Estimated by a model fitted to DFT

film of Ti3O(0001) on YOF(0001) | estimated r2SCAN+rVV10 (remark: this method failed a lab check: work of separation) | separation work: 1.2 J/m^2